| Formula | Functional | Remark | Reversible work of separation per unit interface area [J m⁻²] |
|---|---|---|---|
| Zr2TiS2 (2L) | ML-r²SCAN+rVV10 | this method failed a lab check | 0.44 |
| FeOI (2L) | ML-r²SCAN+rVV10 | this method failed a lab check | 0.26 |
| Ni2SeS (2L) | ML-r²SCAN+rVV10 | this method failed a lab check | 0.45 |
| GeI2 (2L) | ML-r²SCAN+rVV10 | this method failed a lab check | 0.20 |
| TmTcTe4 (2L) | ML-r²SCAN+rVV10 | this method failed a lab check | 0.35 |
| bilayer CdTe2Se6 | ML-r²SCAN+rVV10 | this method failed a lab check | 0.33 |
| NaSH (2L) | ML-r²SCAN+rVV10 | this method failed a lab check | 0.28 |
| bilayer ZrO2 | ML-r²SCAN+rVV10 | this method failed a lab check | 0.40 |
| WAg2Te4 (2L) | ML-r²SCAN+rVV10 | this method failed a lab check | 0.32 |
| bilayer CuSe | ML-r²SCAN+rVV10 | this method failed a lab check | 0.37 |
| Nb2CdS6 (2L) | ML-r²SCAN+rVV10 | this method failed a lab check | 0.32 |
| bilayer PtAsS | ML-r²SCAN+rVV10 | this method failed a lab check | 0.45 |
| NbIrS4 (2L) | ML-r²SCAN+rVV10 | this method failed a lab check | 0.35 |
| bilayer InTe | ML-r²SCAN+rVV10 | this method failed a lab check | 0.23 |
| BiSSe (2L) | ML-r²SCAN+rVV10 | this method failed a lab check | 0.35 |
| NbTe4I (2L) | ML-r²SCAN+rVV10 | this method failed a lab check | 0.28 |
| PdTeSe (2L) | ML-r²SCAN+rVV10 | this method failed a lab check | 0.60 |
| AgC2N2H2S2Br (2L) | ML-r²SCAN+rVV10 | this method failed a lab check | 0.29 |
| bilayer PdP | ML-r²SCAN+rVV10 | this method failed a lab check | 0.49 |
| NiSeO3 (2L) | ML-r²SCAN+rVV10 | this method failed a lab check | 0.34 |
| Na2Pt(OH)6 (2L) | ML-r²SCAN+rVV10 | this method failed a lab check | 0.62 |
| Pt2SbTe2 (2L) | ML-r²SCAN+rVV10 | this method failed a lab check | 0.56 |
| VSe2I2 (2L) | ML-r²SCAN+rVV10 | this method failed a lab check | 0.23 |
| InSBr (2L) | ML-r²SCAN+rVV10 | this method failed a lab check | 0.20 |